Estimates, from a fitted model

# ML-estimated energy of formation [eV per atom]; ML-estimated average atomic volume [Å³]
AlCo3GeO9 | -1.65 11.25
Ta5In3 | -0.05 19.18
CsGaH4 [P21/c] | -0.25 19.40
CuF4Fe | -2.16 12.44
CsBCl4 | -1.64 30.4
Ti2Co7 | -0.25 11.84
SrSiCl6 | -1.99 26.7
Nb5Pt3 | -0.48 16.71